Properties predicted by machine learning for possibly hypothetical materials (not calculations).

HgSiF6·4H2O (P21/c) / ML-r2SCAN+U+rVV10 (remark: without LO-TO splitting) / maximum zone-center phonon frequency (no LO-TO splitting) 3593 cm-1
NH4Gd(I2O4)2·H2O (P2/c) / ML-r2SCAN+rVV10 (remark: without LO-TO splitting) / maximum zone-center phonon frequency (no LO-TO splitting) 3768 cm-1
Au-In compound AuIn3 (Pm-3m) / ML-r2SCAN (remark: without LO-TO splitting) / maximum zone-center phonon frequency (no LO-TO splitting) 119 cm-1
ZrSnSeO3 (Pmn2_1) / ML-r2SCAN+rVV10 (remark: without LO-TO splitting) / maximum zone-center phonon frequency (no LO-TO splitting) 672 cm-1
Ni5AlB2 (Immm) / ML-r2SCAN (remark: without LO-TO splitting) / maximum zone-center phonon frequency (no LO-TO splitting) 661 cm-1
nickel zirconium oxide (NiZrO3) (R3c) / ML-r2SCAN+U (remark: without LO-TO splitting) / maximum zone-center phonon frequency (no LO-TO splitting) 724 cm-1
Rb4Mo5O15(SeO3)2·2H2O (C2) / ML-r2SCAN (remark: without LO-TO splitting) / maximum zone-center phonon frequency (no LO-TO splitting) 3397 cm-1
Sm15Ga5C2N3 (P-62m) / ML-r2SCAN (remark: without LO-TO splitting) / maximum zone-center phonon frequency (no LO-TO splitting) 529 cm-1
BeAlBON2 (R3m) / ML-r2SCAN (remark: without LO-TO splitting) / maximum zone-center phonon frequency (no LO-TO splitting) 1059 cm-1
rubidium scandium bismuth fluoride (RbScBi3F19) (P-4) / ML-r2SCAN (remark: without LO-TO splitting) / maximum zone-center phonon frequency (no LO-TO splitting) 619 cm-1
Mg3In3Ga2Cu4 (Pc) / ML-r2SCAN (remark: without LO-TO splitting) / maximum zone-center phonon frequency (no LO-TO splitting) 254 cm-1
lead hafnium sulfide (PbHfS3) (Pnma) / ML-r2SCAN (remark: without LO-TO splitting) / maximum zone-center phonon frequency (no LO-TO splitting) 346 cm-1
C6H15BrN3NaO3 (P31c) / ML-r2SCAN+rVV10 (remark: without LO-TO splitting) / maximum zone-center phonon frequency (no LO-TO splitting) 3506 cm-1
lithium zinc gallium fluoride (LiZnGaF6) (P-31c) / ML-r2SCAN (remark: without LO-TO splitting) / maximum zone-center phonon frequency (no LO-TO splitting) 582 cm-1
lanthanum gallium carbide (La2GaC) (P6_3/mmc) / ML-r2SCAN (remark: without LO-TO splitting) / maximum zone-center phonon frequency (no LO-TO splitting) 471 cm-1
Ti4NbSiSb2 (C2/m) / ML-r2SCAN (remark: without LO-TO splitting) / maximum zone-center phonon frequency (no LO-TO splitting) 389 cm-1